Estimates from a network trained on simulations for possibly hypothetical materials:

Calculations on langasite-type Sr<sub>3</sub>Fe<sub>3</sub>NbSi<sub>2</sub>O<sub>14</sub> (at 300 K) with ML-r2SCAN+U yield an isotopically pure lattice thermal conductivity of 1.24 W/(m K).

Calculations on interstitial N in Ga7BN8 in Cm with ML-HSE06 hybrid DFT (remark: further charges may be stable) yield a transition level above valence band (0/-1) of 2.23 eV.

Calculations on HgZnSiS<sub>4</sub> in I-4, #82 with ML-HSE06 hybrid DFT yield a predicted band gap of 2.97 eV.

Calculations on Pm-3m TlBr (110) on top of P4<sub>2</sub>/mnm SnO<sub>2</sub> (100) with ML-r2SCAN+rVV10 (remark: this method failed a lab check) yield a work of separation of 0.50 J/m².

Calculations on a film of Pt<sub>3</sub>W on a-ZrO<sub>2</sub> with ML-r2SCAN meta-GGA (remark: a learned potential made the glass) yield a unrelaxed work of separation of 1.92 J/m².

With ML-r2SCAN+rVV10, we obtain for amorphous Al69Si27Y4 oxynitride with 50% N (remark: a learned potential made the glass) a formation energy of -2.18 eV/atom.

Calculations on substitutional magnesium on the yttrium site in Y<sub>3</sub>ScO<sub>6</sub> in R-3, #148 (in the growth that favours it most) with ML-r2SCAN with HSE06 band edges (remark: further charges may be stable) yield a formation energy with Fermi level in mid gap of 0.47 eV.

Calculations on a (0 1 0)-oriented surface of Rb<sub>2</sub>NaLiHfO<sub>4</sub> in P-1, #2 with ML-r2SCAN meta-GGA yield an ionization energy of 3.67 eV.

With ML-r2SCAN meta-GGA, we obtain for PmP<sub>2</sub>O<sub>6</sub>Br in P4<sub>3</sub>2<sub>1</sub>2, #96 a hole mass of 4.3 m_e.

With ML-r2SCAN meta-GGA, we obtain for the (Se_Ta + Ta_Se) defect complex in Ta<sub>9</sub>Se<sub>2</sub> in Pbam, #55 (charge: 0) an energy to exchange two nearby atoms of 2.04 eV.

With ML-r2SCAN+rVV10 with HSE06 band edges, we obtain for substitutional zinc on the indium site in CdIn<sub>4</sub>P<sub>4</sub>Se in R3m, #160 (in the growth that favours it most) (remark: further charges may be stable) a formation energy with Fermi level in mid gap of 0.47 eV.

Calculations on substitutional indium on the cadmium site in ordered Mg<sub>0.8</sub>Cd<sub>0.2</sub>S in I-4m2, #119 (in the growth that favours it most) with ML-r2SCAN with HSE06 band edges (remark: further charges may be stable) yield a formation energy with Fermi level in mid gap of -0.24 eV.

Calculations on IrAu in Immm, #71 with ML-r2SCAN meta-GGA yield a plasma frequency of 5.95 eV.

With ML-HSE06 + SOC, we obtain for AlP/Al0.5Ga0.5As0.75Sb0.25 on GaP(001) (remark: this method failed a lab check) a hole barrier from the first layer into the second of -1.50 eV.

Calculations on Ge2MnO3 in Pca21 with ML-r2SCAN meta-GGA yield a predicted band gap of 1.74 eV.

Calculations on substitutional palladium on the tungsten site in Ca<sub>3</sub>WO<sub>6</sub> in R-3, #148 (in the growth that favours it most) with ML-r2SCAN with HSE06 band edges (remark: further charges may be stable) yield a formation energy with Fermi level in mid gap of 2.11 eV.

Calculations on substitutional zinc on the bismuth site in ErBi<sub>4</sub>NO<sub>8</sub>F<sub>2</sub> in P-1, #2 (in the growth that favours it most) with ML-r2SCAN with HSE06 band edges (remark: further charges may be stable) yield a formation energy with Fermi level in mid gap of 1.20 eV.

With ML-HSE06 + SOC, we obtain for the In<sub>0.1875</sub>Al<sub>0.5625</sub>Ga<sub>0.25</sub>Sb/In<sub>0.4375</sub>Ga<sub>0.5625</sub>As<sub>0.9375</sub>P<sub>0.0625</sub> heterojunction, strained to InP (110) (remark: this method failed a lab check) a hole barrier from the first layer into the second of 0.75 eV.

With ML-r2SCAN meta-GGA, we obtain for a neutral nitrogen vacancy in Sr<sub>3</sub>N<sub>2</sub> in Ia-3, #206 (N-rich) a formation energy of 1.41 eV.

With ML-r2SCAN meta-GGA, we obtain for Mn<sub>4</sub>Ge<sub>2</sub>PdRu<sub>2</sub> in P-6m2, #187 a mean linear thermal expansion at 300 K of 13.2 ppm/K.

Calculations on amorphous Si93P7 oxide with ML-r2SCAN with HSE06's shift (remark: a learned potential made the glass; this method failed a lab check) yield a predicted Tauc gap of 8.03 eV.

Calculations on amorphous SiO2/HfO2 with an oxide layer of 75% Nb and 25% Ta with ML-r2SCAN meta-GGA (remark: a learned potential made the glass; this method failed a lab check; the HfO2 is largely crystalline) yield a threshold shift of -0.232 V.

Calculations on Na<sub>2</sub>PtIr<sub>2</sub>S<sub>6</sub> in P2<sub>1</sub>, #4 with ML-r2SCAN meta-GGA yield a mean lattice thermal conductivity with one isotope of each element at 300 K by the Boltzmann equation in r2SCAN of 4.5 W/(m K).

Calculations on Rb<sub>4</sub>HfSnC<sub>4</sub>O<sub>12</sub> in P4, #75 with ML-r2SCAN meta-GGA yield a hole mass of 3.9 m_e.